# Estimates from a network trained on simulations

| formula | space group | system | theory | remark | result |
|---|---|---|---|---|---|
| Al2NiO | I-4m2, No. 119 | - | ML-r²SCAN | - | bulk modulus B0 113 GPa |
| cubic SiGe(110) on a zircon-type NbBO4(100) substrate | - | - | ML-r2SCAN+rVV10 | this method failed a lab check | W_sep 1.49 J/m^2 |
| film of fcc Ag(111) on SiO2(101) (I-42d) | - | - | ML-r2SCAN+rVV10 with HSE06 band edges | this method failed a lab check | Schottky barrier height for electrons 3.48 eV |
| Ca2Li10Te3Se4 | P-3m1, No. 164 | - | ML-r2SCAN+rVV10 | - | shear modulus of elasticity 25.8 GPa |
| Zr2Se5 | P21/m, No. 11 | (001) surface plane | ML-r2SCAN+rVV10 | - | IP 5.77 eV |
| InxAl1−xAs (x = 0.4375)/InxGa1−xAs (x = 0.4375) heterostructure, strained to InP (001) | - | - | ML-HSE06 + spin-orbit coupling | this method failed a lab check | Ev(In0.4375Al0.5625As) - Ev(In0.4375Ga0.5625As) -0.31 eV |
| ZrTi2O6 | P-1, No. 2 | - | ML-r2SCANh | - | static dielectric constant κ 23.3 |
| Co4NbYB4 | P4/mmm, No. 123 | (211) surface plane | ML-r²SCAN | - | hydrogen adsorption energy calculated with the r²SCAN functional -0.97 eV |